Surrogate-model predictions

With ML-r2SCAN+rVV10, we obtain for SrCeN2(10-14) grown on Sr3P2O8(01-12) a W_sep of 1.09 J/m². With ML-r2SCAN+rVV10, we obtain for Pt(111) grown on IrAs3(110) (remark: this method failed a lab check: work of separation) a W_sep of 2.87 J/m². With ML-r2SCAN+rVV10, we obtain for Ni3Sn4(20-1) grown on YTaO4(001) (remark: this method failed a lab check: work of separation) a W_sep of 0.66 J/m². Calculations on Co2Si(001) grown on PtSe2(0001) with ML-r2SCAN+rVV10 yield a W_sep of 1.34 J/m². With ML-r2SCAN+rVV10, we obtain for LaSe(100) grown on Ta3Al2C(100) a W_sep of 1.94 J/m². With ML-r2SCAN+rVV10, we obtain for TmTl(100) grown on SrCO3(101) (remark: this method failed a lab check: work of separation) a W_sep of 1.42 J/m². With ML-r2SCAN+rVV10, we obtain for Pt2Si(101) grown on Gd3NbO7(010) (remark: this method failed a lab check: work of separation) a W_sep of 1.1 J/m². Calculations on Cmcm CrB(111) on Fm-3m ScS(100) with ML-r2SCAN+rVV10 yield a W_sep of 1.95 J/m². With ML-r2SCAN+rVV10, we obtain for Cu3Au(111) on BaF2(111) (fluorite structure) (remark: this method failed a lab check: a work of adhesion's change between two substrates) a W_sep of 0.5 J/m². Calculations on HoTl(111) grown on TaB2(10-12) with ML-r2SCAN+rVV10 yield a W_sep of 3.12 J/m². Calculations on SrHg(100) grown on YPd3(110) with ML-r2SCAN+rVV10 yield a W_sep of 2.76 J/m². With ML-r2SCAN+rVV10, we obtain for I-42d ZnSnP2(100) on P-3m1 MgBe2N2(10-11) a W_sep of 0.44 J/m². With ML-r2SCAN+rVV10, we obtain for Fm-3m LiCl(100) on Pcca BiGaO3(100) a W_sep of 0.59 J/m². Calculations on Pb(001)/ZrSi(111) with ML-r2SCAN+rVV10 (remark: this method has passed no lab check, and failed one on pairs that react) yield a W_sep of 1.38 J/m². With ML-r2SCAN+rVV10, we obtain for Ag(111) grown on Mo3Ga(110) a W_sep of 2.88 J/m². Calculations on CoAl(110)/Ta3N5(110) with ML-r2SCAN+rVV10 (remark: this method failed its lab check) yield a W_sep of 1.91 J/m².